Surrogate-model predictions

CaO2H2(0001) (P-3m1)/CuBSe2(101) (I-42d) interface by estimated r2SCAN+rVV10 => work per unit area to separate the interface into two free surfaces 0.3 J/m2